At the ML-DFT (r2SCAN) level, La6In5Ga2 in C2/m shows an estimated band-gap energy of 0.00 eV. According to ML-DFT (r2SCAN), Ta3Ni2Co3 in Immm has an estimated band-gap energy of 0.00 eV.